Estimates for ideal, clean interfaces

| compound | method | remark | ideal work of separation [J m⁻²] |
|---|---|---|---|
| ditungsten carbide (101) grown on Hf2N2S(0001) | ML-r²SCAN+rVV10 | this method failed a lab check: work of separation | 3.12 |
| zirconium(0001)/cobalt monosilicide (110) stack | ML-r²SCAN+rVV10 | this method has passed no lab check, and failed one on pairs that react | 3.9 |
| Ta2AlC(0001) grown on copper(110) | ML-r²SCAN+rVV10 | - | 4.24 |
| Nb3Te4(10-10) grown on tetrapalladium sulfide (100) | ML-r²SCAN+rVV10 | - | 2.2 |
| dicobalt silicide (100) grown on rubidium hexachloroplumbate (100) | ML-r²SCAN+rVV10 | this method failed a lab check: work of separation | 0.75 |
| iron monostannide (20-21) grown on Ru5Si3(010) | ML-r²SCAN+rVV10 | - | 2.79 |
| P-421m AgYTe2(101) on Pnma BeAl2O4(100) | ML-r²SCAN+rVV10 | - | 1.06 |
| P-421m BaSe3(100) on P63mc ZnS(10-10) [4H polytype] | ML-r²SCAN+rVV10 | - | 0.45 |
| technetium(0001) grown on titanium hydride (101) | ML-r²SCAN+rVV10 | - | 3.55 |
| Pm-3m HfRu(100) on Fm-3m TbTe(100) | ML-r²SCAN+rVV10 | - | 2.36 |
| cubic hafnium oxide (110) grown on scandium(III) sulfide (001) | ML-r²SCAN+rVV10 | - | 1.64 |
| PrCd(110) grown on rhombohedral lanthanum aluminate (10-14) | ML-r²SCAN+rVV10 | this method failed a lab check: work of separation | 1.74 |
| diiridium phosphide (100) grown on Ru5Si3(010) | ML-r²SCAN+rVV10 | - | 4.96 |
| Cu3Al(001) grown on Pd3Te2(110) | ML-r²SCAN+rVV10 | - | 2.4 |
| erbium antimonide (100) grown on TiPtGe(110) | ML-r²SCAN+rVV10 | this method failed a lab check: work of separation | 2 |
| niobium(110) grown on lithium orthoniobate (100) | ML-r²SCAN+rVV10 | this method failed a lab check: work of separation | 1.28 |